# Neural-network predictions

ML-HSE06 run on CdTiO₃ (#62) finished: index of refraction = 2.40
ML-r2SCAN run on CaZnO₂ (#152) finished: index of refraction = 1.90
ML-PBEsol+U run on Rb₂Pd₃UO₆ (#69) finished: index of refraction = 2.37
ML-r2SCAN+U and HSE06 run on KNaMnO2 (C2/m) finished: index of refraction = 1.74
ML-r2SCAN run on Ca₃Ga₂Si₄O₁₄ (#5) finished: index of refraction = 1.74
ML-r2SCAN, of the electrons alone, at long wavelengths run on Ba4Sb2O9 (P-3c1) finished: index of refraction = 1.92
ML-r2SCAN, of the electrons alone, at long wavelengths run on Li₂Si₂O₅ (#14) finished: index of refraction = 1.558
ML-r2SCAN and PBEsol+U run on HgBe₇Te₈ (#111) finished: index of refraction = 2.87
ML-HSE06 run on La₂Li₂O₂SeS (#99) finished: index of refraction = 2.17
ML-r2SCAN and r2SCAN+rVV10 run on Sc(TeO₃)Br (#14) finished: index of refraction = 2.05
ML-HSE06 run on MoO3 (Pm-3m) finished: index of refraction = 3.05
ML-HSE06, on the structure from r2SCAN+U, of the electrons alone, at long wavelengths run on CaUMo4O16 (C2221) finished: index of refraction = 1.86
ML-r2SCAN+U and HSE06 run on K3AgO4 (Fmm2) finished: index of refraction = 1.78
ML-r2SCAN and r2SCAN+rVV10 run on Rb₂PtS₂ (#71) finished: index of refraction = 2.25
ML-HSE06 run on BaTi₄Nb₂As₄O₂₄ (#2) finished: index of refraction = 1.95
ML-HSE06 run on Ba₂Ca₂Sb₂O (#139) finished: index of refraction = 2.76
ML-HSE06 run on Sr₂GaNaO₆ (#225) finished: index of refraction = 1.82
ML-HSE06 run on K2MgSiS4 (I-42m) finished: index of refraction = 1.93
ML-HSE06 run on Nb₂SiO₇ (#15) finished: index of refraction = 2.07
ML-r2SCAN run on Zn₃InAlO₆ (#167) finished: index of refraction = 1.97
ML-r2SCAN run on Cu₂Sn₃O₈ (#12) finished: index of refraction = 2.17
ML-HSE06 run on Ba3Y(BO3)3 (R-3) finished: index of refraction = 1.76
ML-r2SCAN+rVV10 and PBEsol+U run on Ba₂Mn₂As₂S (#2) finished: index of refraction = 3.18
ML-HSE06 run on KY3(SeO4)2(OH)6 (R-3m) finished: index of refraction = 1.656